Estimated by a model fitted to DFT

| crystal | system | method | remark | thermodynamic -2/-3 level above the valence band [eV] |
|---|---|---|---|---|
| monoclinic HfO2 | first-neighbour pair formed by substitutional Mn on the Hf site and Se at a site normally held by O | surrogate HSE06 | shallow levels aren't counted | 4.99 |